# ML estimates for known or invented materials (not simulated directly)

Calculations on Li6MoN4 (P42/nmc) with ML-DFT (r2SCAN) yield an electronic permittivity of 4.73.
With ML-r2SCAN+rVV10, we obtain for a stack of two Mn$_3$Se$_4$ monolayers (remark: this method failed a lab check) a work of separation of 0.458 J/m².
Calculations on amorphous Si59B20Al12Cu9 oxide with ML-r2SCAN with HSE06's shift (remark: a learned potential made the glass; this method failed a lab check) yield an estimated Tauc gap of 5.35 eV.
With ML-DFT (r2SCAN), we obtain for F in Au at 550 K a free energy of segregation to grain boundaries of -0.46 eV.
Calculations on Cu$_2$In$_2$Hf$_3$S$_8$ (copper indium hafnium sulfide) (C2/m, no. 12) with ML-DFT (r2SCAN) yield a hole mass of 0.85 m_e.
Calculations on Zn0.6875Cd0.3125Se/AlAs on InP(001) with ML-HSE06 + spin-orbit coupling (remark: this method failed a lab check) yield a hole barrier from the first layer into the second of -0.50 eV.
With ML-HSE06 with spin-orbit coupling, we obtain for MgCd$_4$Be$_3$Te$_8$ (magnesium cadmium beryllium telluride) (P$\bar{1}$, no. 2) an estimated band gap of 2.26 eV.
With ML-HSE06 + spin-orbit coupling, we obtain for Ga$_{0.8125}$In$_{0.1875}$Sb/Ga$_{0.125}$Al$_{0.875}$Sb, coherently strained to (110)-oriented GaSb (remark: this method failed a lab check) a hole barrier from the first layer into the second of 0.45 eV.
With ML-hybrid DFT (HSE06), we obtain for Fe on Zn's site in ZnBe3Se4 (P-43m) (remark: further charges may be stable) a transition level above valence band (+1/0) of 0.47 eV.
With ML-DFT (r2SCAN), we obtain for Ta7Zr (R-3m) a bulk modulus of 181 GPa.
With ML-DFT (r2SCAN), we obtain for the (100) facet of LiCaSi$_2$ (lithium calcium silicide) (Pnma, no. 62) a surface energy of 0.85 J/m².
Calculations on the (110) surface of Mo2ZnSi2 (P4/mbm) with ML-DFT (r2SCAN) yield a surface energy of 1.93 J/m².
Calculations on the erbium arsenide/AlGaN$_2$(000$\bar{1}$) contact with ML-DFT (r2SCAN) yield an interface energy of 1.62 J/m².
Calculations on Ni and Sc on each other's sites in intermetallic LaScNi$_6$ (Pm$\bar{3}$m, no. 221) (charge: 0) with ML-DFT (r2SCAN) yield an energy to exchange two nearby atoms of 1.54 eV.
With ML-r2SCAN+rVV10, we obtain for K$_4$Hg$_2$PoSe (I4$_1$/amd, no. 141) a mean electron mass of 0.48 electron masses.
Calculations on the (010) facet of Y$_{12}$Si$_6$Ge$_{17}$C (Amm2, no. 38) with ML-DFT (r2SCAN) yield a surface energy of 1.04 J/m².
Calculations on S on Bi's site in Bi2S3 (P-1) (in the growth that favours it most) with ML-r2SCAN+rVV10 with HSE06 band edges (remark: further charges may be stable) yield a formation energy with Fermi level in mid gap of 0.98 eV.
With ML-DFT (r2SCAN), we obtain for the (112) facet of YPbSnGe (yttrium lead tin germanide) (Cmcm, no. 63) a work function of 3.94 eV.
With ML-r2SCAN+rVV10, we obtain for RbLaS2(0001) (R-3m) grown on Sb2Te(0001) (P-3m1) (remark: this method failed a lab check) a work of separation of 0.22 J/m².
Calculations on the purple plague/InAlP$_2$(110) contact with ML-DFT (r2SCAN) yield an interface energy of 0.88 J/m².
With ML-r2SCAN with HSE06's shift, we obtain for glassy Si$_{0.51}$Ca$_{0.4}$B$_{0.09}$O$_{1.555}$ (remark: a learned potential made the glass; this method failed a lab check) an estimated Tauc gap of 6.50 eV.
Calculations on Ce3NiHfN7 (P1) with ML-DFT (r2SCAN) yield a bulk modulus of 161 GPa.
Calculations on the (100) surface of Ba3ZrO5 (I4/mcm) (from the bulk band edges) with ML-hybrid DFT (HSE06) yield an ionization potential of 2.90 eV.
Calculations on hexagonal beta-CuSCN with ML-hybrid DFT (HSE06) yield an electronic permittivity of 4.01.